crystal & symmetry & functional & estimated E$_{g}$ (with SOC) [eV] \\
\hline
Pd2SnS6 & Cmmm & ML-r2SCANh & 1.1 \\